These calculated values have been blurred a little, so none is exact.

The entry for B substituting for Al or Ga at the AlAs/GaAs(001) interface (0.78×10¹⁴/cm²) records the approximate r2SCAN meta-GGA interface segregation energy with respect to a bulk-like site in GaAs as about 0.06 eV.
For 1L-PbFI/1L-GeH, the conduction band offset (PbFI relative to GeH) expected from approximate r2SCAN+rVV10 with HSE06 band edges is about -1.12 eV.
With approximate HSE06 hybrid DFT, the E_mig along [0 0 1] for interstitial Au (Au_i) diffusion in polar orthorhombic HfO2 (#29, 3+ charge state) is about 2.35 eV.
For a complex of a Mg substitutional on Ga and a S substitutional on O in β-Ga2O3 (#12) (remark: S_O(+4) may not be converged; the host may rearrange around S_O(+4)), the binding energy E_b for Mg_Ga (q = -1) + S_O (q = +4) -> (Mg_Ga–S_O) (q = +3) (energy cost of separating the pair) expected from approximate HSE06 hybrid DFT is about 1.6 eV.
Using approximate r2SCAN meta-GGA, we find that the vacancy–solute binding energy (positive values indicate attraction) for migration of the Ga_Ni–V_Ni pair in fcc Ni (#225) is about 0.16 eV.
